We used a machine-learned model to estimate what the named method would give for every value below; these are not calculations or measurements. Some random noise has been added.

The work of separation after relaxation obtained with estimated r2SCAN for the interface between Re(0001) and MoC(10-10) (tungsten carbide structure) containing a sheet density of 1.1e15 Zr atoms per cm² (remark: not checked against measurements) is about 4.5 J/m2.
Using estimated r2SCAN, we find that the interface segregation energy for one Zn atom in place of a host Si atom at an interface site in the TiRu/Si(001) stack (remark: an idealized interface) is -1.9 eV.
We consider Mn at an interstitial site and the Hf-on-Ga substitution in adjacent positions in the GaP lattice, for which the estimated HSE06 defect-pair binding energy (all species neutral, positive for attraction) is 1.1 eV.
Within estimated HSE06, the neutral-pair binding energy for a pair of adjacent defects in β-Si3N4 comprising Pt occupying one Si site and the N vacancy comes to 6.1 eV.
For reference, the estimated HSE06 pairwise binding energy for As on the Te sublattice next to Ti at an interstitial site in CdTe (F-43m) (remark: all defects neutral) is about 2.4 eV.
For amorphous Ga0.7La0.3O1.5 on Si(001) with an extra Co atom between lattice sites at the interface (remark: an idealized interface; a learned potential made the glass), the interface segregation energy (referenced to the dopant inside the semiconductor, negative if the best interface site attracts it) at the estimated r2SCAN level of theory is 0.2 eV.
Evaluating the pair binding strength (energy by which the neutral pair lies below its separate neutral constituents) for Br at a site normally held by As and one Ag atom in an interstitial position side by side in GaAs (F-43m) with estimated HSE06 gives about 0.6 eV.
The short answer is that the estimated HSE06 pairing energy (isolated neutral defects minus neutral pair, positive if bound) for the 1NN complex of a single Ti interstitial with Ru at an interstitial site in Si is about 1.0 eV.
For the best-site segregation energy (interface minus semiconductor interior) of the Ge-on-Si substitution at the Mo3Ge/Si(111) interface (remark: an idealized interface), estimated r2SCAN yields about 0.0 eV.
The entry for the In(101)/ZnO(11-20) (wurtzite structure) boundary decorated with a sheet density of 7.8e14 C atoms per cm² (remark: this method failed a lab check: a work of adhesion's change between two substrates) records the estimated r2SCAN+rVV10 relaxed separation work as 0.3 J/m².
Method: estimated r2SCAN; property: energy of segregation (dopant at the optimal interface site minus dopant in the semiconductor); structure: the amorphous Sc0.9Al0.1O1.5/Si(001) heterointerface hosting the W_i defect (remark: an idealized interface; a learned potential made the glass); value: 0.1 eV.
